Formula & Symmetry & Functional & Effective mass (holes) [m₀] \\
\hline
monoclinic LiY$_{5}$Mo$_{2}$O$_{12}$ & Cm, no. 8 & ML-r2SCAN+U & 10.8 \\
Ba3FeNbO7 & I4mm & ML-r2SCAN+U & 1.22 \\
MgAt2 & P63mc & ML-r2SCAN+rVV10 & 1.08 \\
Hf4H6O3S2 & P-6 & ML-r2SCAN+rVV10 & 0.90 \\
triclinic SmYMn$_{2}$Tl$_{2}$Mo$_{2}$S$_{12}$ & P$\bar{1}$, no. 2 & ML-r2SCAN+rVV10 & 2.60 \\
monoclinic Cd$_{2}$As$_{2}$PI & C2/c, no. 15 & ML-r2SCAN+rVV10 & 0.52 \\
triclinic K$_{3}$Sr$_{3}$Y$_{3}$Al$_{3}$Bi$_{2}$As$_{7}$ & P$\bar{1}$, no. 2 & ML-r2SCAN+rVV10 & 0.50 \\
triclinic C$_{10}$H$_{20}$MnO$_{12}$ & P$\bar{1}$, no. 2 & ML-r2SCAN+rVV10 & 15.5 \\
monoclinic CeLi$_{3}$Cl$_{7}$ & Cm, no. 8 & ML-r2SCAN+rVV10 & 4.2 \\
Ga4TeSeS4 & P-1 & ML-DFT (r2SCAN) & 1.55 \\
monoclinic GeH$_{8}$C$_{7}$ClO$_{2}$ & C2, no. 5 & ML-r2SCAN+rVV10 & 5.5 \\
orthorhombic aluminum oxyhydroxide & Pnma, no. 62 & ML-DFT (r2SCAN) & 2.82 \\
rhombohedral RbZnP$_{3}$O$_{9}$ & R32, no. 155 & ML-DFT (r2SCAN) & 5.8 \\
rhombohedral Cs$_{4}$PbCl$_{6}$ & R$\bar{3}$c, no. 167 & ML-r2SCAN+rVV10 & 8.5 \\
C12H8N4S4Ge & C2/c & ML-r2SCAN+rVV10 & 7.5 \\
cubic zinc hexafluorogermanate & Fm$\bar{3}$m, no. 225 & ML-DFT (r2SCAN) & 1.86 \\